Estimated by a model fitted to DFT

formula	space group	system	theory	result
monoclinic InGaZnO4 (IGZO)	P2/m	pair made of substitutional Al on the Zn site and substitutional Mn on the In site, an ordered alloy	ML-predicted HSE06 hybrid DFT	pair binding energy (neutral defects, positive if bound) 0.04 eV
4H-silicon carbide	-	pair made of substitutional F on the Si site and a missing C atom	ML-HSE06 hybrid DFT	pair binding energy (F_{Si}^• + V_{C}^• → (F_{Si}-V_{C})^••, positive if bound) 2.67 eV
corundum (alumina)	-	pair made of substitutional As on the Al site and substitutional Re on the Al site	ML-HSE06 hybrid DFT	pair binding energy (As_{Al}^•• + Re_{Al}^•• → (As_{Al}-Re_{Al})^••••, positive if bound) -1.54 eV
alpha-quartz silica	P3221	pair made of substitutional Al on the Si site and substitutional K on the Si site	surrogate HSE06 hybrid DFT	pair binding energy (Al_{Si}^× + K_{Si}^• → (Al_{Si}-K_{Si})^•, positive if bound) 1.69 eV
β-Si3N4	P63/m	P on Si's site next to interstitial C	ML-estimated HSE06 hybrid DFT	pair binding energy (P_{Si}^• + C_{i}^× → (P_{Si}-C_{i})^•, positive if bound) 0.68 eV
cubic gallium antimonide	-	pair made of substitutional Mo on the Ga site and the O interstitial	surrogate HSE06 hybrid DFT	pair binding energy (neutral defects, positive if bound) 0.2 eV
ceria (CeO2)	-	pair made of substitutional As on the Ce site and substitutional Se on the O site	ML-HSE06 hybrid DFT	pair binding energy (As_{Ce}′′′ + Se_{O}^× → (As_{Ce}-Se_{O})′′′, positive if bound) 1.17 eV
anatase titanium dioxide	-	pair made of substitutional Mg on the Ti site and substitutional Sn on the Ti site	estimated HSE06 hybrid DFT	pair binding energy (Fermi level in the middle of the gap, positive if bound) 0.01 eV
monoclinic gallium oxide	-	pair made of substitutional Cu on the Ga site and substitutional Mg on the Ga site	surrogate HSE06 hybrid DFT	pair binding energy (Cu_{Ga}^× + Mg_{Ga}^× → (Cu_{Ga}-Mg_{Ga})^×, positive if bound) 0.48 eV
wurtzite ZnO	P63mc	Ga on Zn's site next to interstitial Zn	ML-predicted HSE06 hybrid DFT	pair binding energy (Ga_{Zn}^• + Zn_{i}^•• + 2 e⁻ → (Ga_{Zn}-Zn_{i})^•, positive if bound) -0.55 eV
monoclinic zirconia	P21/c	pair made of substitutional As on the O site and substitutional Na on the Zr site	ML-predicted HSE06 hybrid DFT	pair binding energy (As_{O}′ + Na_{Zr}′′′ → (As_{O}-Na_{Zr})′′′′, positive if bound) -0.37 eV
diamond-cubic germanium	-	pair made of a substitutional F dopant and the C interstitial	surrogate HSE06 hybrid DFT	pair binding energy (F_{Ge}′ + C_{i}^× → (F_{Ge}-C_{i})′, positive if bound) 2.69 eV